Machine-learning estimates, not calculations

The Cu interstitial [+2] in 3C-SiC was studied in estimated HSE06, where its long-range migration barrier equals 2.01 eV.

Within ML-estimated HSE06, the nearest-neighbour configuration of a single Ti atom replacing Hf and substitutional Na on the Hf site in HfO2 in Pca21 is found to have an association energy for Na_Hf(0) + Ti_Hf(0) → Na_Hf–Ti_Hf(0) of 0.52 eV.